Surrogate-model predictions

Compound & Space group & System & Method & Result \\
\hline
beta-Si3N4 & P63/m & O on N's site next to Zr on Si's site & surrogate hybrid DFT (HSE06) & pair binding energy (neutral pair from neutral constituents, positive = bound) 1.13 eV \\
indium phosphide & - & germanium–lithium complex (Ge_In–Li_In) & surrogate hybrid DFT (HSE06) & pair binding energy (Fermi energy at the conduction band edge, positive = bound) 0.61 eV \\
ordered Hf₀.₅Zr₀.₅O₂ & Pc, #7 & carbon–titanium complex (C_O–Ti_Zr), modeled as an ordered alloy & surrogate hybrid DFT (HSE06) & pair binding energy ((C_O–Ti_Zr)⁺² from C_O⁺² + Ti_Zr⁰, positive = bound) 1.62 eV \\
zinc blende silicon carbide & - & scandium–selenium complex (Sc_C–Se_Si) & estimated hybrid DFT (HSE06) & pair binding energy ((Sc_C–Se_Si)⁺¹ from Sc_C⁻¹ + Se_Si⁺², positive = bound) 2.28 eV \\